{"formula": "ordered Mg₀.₅Cd₀.₅S", "sg": "P4̄n2", "xc": "ML-DFT-r2SCAN", "mean linear thermal expansion at 300 K [ppm/K]": 4}
{"formula": "Ni₁₄Ti₅Sc₃La₂Te₄", "sg": "Cmmm", "xc": "ML-r2SCAN, quasi-harmonic to first order", "mean linear thermal expansion at 300 K by r2SCAN [10⁻⁶/K]": 13}
{"formula": "MgCrPt6", "sg": "P4/mmm", "xc": "ML-DFT-r2SCAN", "mean linear thermal expansion at 300 K [ppm/K]": 10}
{"formula": "Ta8C7", "sg": "R-3c", "xc": "ML-r2SCAN, quasi-harmonic to first order", "mean linear thermal expansion at 300 K by r2SCAN [10⁻⁶/K]": 5}
{"formula": "Nb₅Te₈", "sg": "P1̄", "xc": "ML-DFT-r2SCAN", "mean linear thermal expansion at 300 K [ppm/K]": 12}
{"formula": "hafnium monosilicide (HfSi)", "sg": "Pnma", "xc": "ML-DFT-r2SCAN", "mean linear thermal expansion at 300 K [ppm/K]": 7}
{"formula": "NbTa₂Se", "sg": "Pmn2₁", "xc": "ML-DFT-r2SCAN", "mean linear thermal expansion at 300 K [ppm/K]": 8}
{"formula": "Ca4Am2TaSbO12", "sg": "R3", "xc": "ML-DFT-r2SCAN", "mean linear thermal expansion at 300 K [ppm/K]": 9}
{"formula": "Zr6Ir7Al16", "sg": "Fm-3m", "xc": "ML-DFT-r2SCAN", "mean linear thermal expansion at 300 K [ppm/K]": 8}
{"formula": "NiTm₂Si", "sg": "P2₁/m", "xc": "ML-r2SCAN, quasi-harmonic to first order", "mean linear thermal expansion at 300 K by r2SCAN [10⁻⁶/K]": 10}
{"formula": "Al₂Pd₃Hf", "sg": "P3̄m1", "xc": "ML-r2SCAN+rVV10", "mean linear thermal expansion at 300 K [ppm/K]": 12}
{"formula": "Al₂CuLi₄", "sg": "R3̄m", "xc": "ML-r2SCAN, quasi-harmonic to first order", "mean linear thermal expansion at 300 K by r2SCAN [10⁻⁶/K]": 28}
{"formula": "La4Bi3", "sg": "I-43d", "xc": "ML-r2SCAN, quasi-harmonic to first order", "mean linear thermal expansion at 300 K by r2SCAN [10⁻⁶/K]": 13}
{"formula": "ZrCdN₂", "sg": "P3m1", "xc": "ML-r2SCAN, quasi-harmonic to first order", "mean linear thermal expansion at 300 K by r2SCAN [10⁻⁶/K]": 8}
{"formula": "ordered Sn₀.₂Ge₀.₆Si₀.₂", "sg": "Cm", "xc": "ML-r2SCAN, quasi-harmonic to first order", "mean linear thermal expansion at 300 K by r2SCAN [10⁻⁶/K]": 6}
{"formula": "HfMn₂O₄", "sg": "Pbam", "xc": "ML-r2SCAN, quasi-harmonic to first order", "mean linear thermal expansion at 300 K by r2SCAN [10⁻⁶/K]": 10}